These calculated values have been blurred a little, so none is exact

| compound | case | method | result |
|---|---|---|---|
| ferroelectric orthorhombic HfO2 | silicon dopant on a hafnium site neighboring an oxygen vacancy defect | approximate DFT-HSE06 | pairing energy for (Si(Hf)-Vac(O))′ formed from Si(Hf)′ + Vac(O)^× (isolated defects minus complex) 0.83 eV |
| aluminum nitride (AlN) | gallium dopant on an aluminum site neighboring a magnesium dopant on an aluminum site | approximate DFT-HSE06 | pairing energy for (Ga(Al)-Mg(Al))′ formed from Ga(Al)^× + Mg(Al)′ (isolated defects minus complex) -0.48 eV |